# Neural-network predictions for possibly hypothetical materials (not calculations)

We ran ML-r2SCAN+rVV10 with HSE06 band edges on a film of Ni(111) on rock salt-structured MgO(001) and found that its electron Schottky barrier is 3.54 eV.

We ran ML-r2SCAN+rVV10 with HSE06 band edges on a film of Zn(0001) on orthorhombic perovskite-structured LaInO3(010) and found that its electron Schottky barrier is 1.53 eV.

When a film of TiN(001) on scheelite-structured LiYF4(101) is calculated with ML-r2SCAN+rVV10 with HSE06 band edges, the electron Schottky barrier is 2.59 eV.

When TiAl(101) on WO3(−101) (monoclinic tungsten trioxide structure) is calculated with ML-r2SCAN+rVV10 with HSE06 band edges, the electron Schottky barrier is -0.13 eV.